crystal & symmetry & method & Im ε$_{inter}$ at ħω = 0.5 eV \\
\hline
trigonal LaY$_2$S$_3$ & P$\bar{3}$m1 & ML-r²SCAN & 21.9 \\
tetragonal VAl$_6$Zn & P4/mmm & ML-r²SCAN & 63 \\